These calculated values have been blurred a little, so none is exact

Calculations on a defect pair of a N dopant on an O site and a N dopant on an O site in monoclinic Ga2O3 with approximate HSE06 yield a binding energy E_b for (N_O–N_O)′′ formed from N_O′ + N_O′ (energy cost of separating the pair) of -0.52 eV.

Calculations on Ge on Ga's site next to interstitial H in wurtzite GaN (space group P63mc) with approximate HSE06 yield a binding energy E_b for (Ge_Ga–H_i)^× formed from Ge_Ga^• + H_i′ (energy cost of separating the pair) of 0.58 eV.

With approximate HSE06, we obtain for a defect pair of a Hf dopant on an Al site and a C dopant on an Al site in α-Al2O3 a binding energy E_b for (C_Al–Hf_Al)^•• formed from C_Al^• + Hf_Al^• (energy cost of separating the pair) of 0.49 eV.

With approximate HSE06, we obtain for Ga on Hf's site next to N on O's site in HfZrO4 (space group Pc) (an ordered alloy) (remark: Ga_Hf–N_O(+4) has rearranged away from the named sites; the host may rearrange around N_O(+5); N_O(+5) may not be converged) a binding energy E_b for (Ga_Hf–N_O)^•••• formed from Ga_Hf′ + N_O^••••• (energy cost of separating the pair) of 2.36 eV.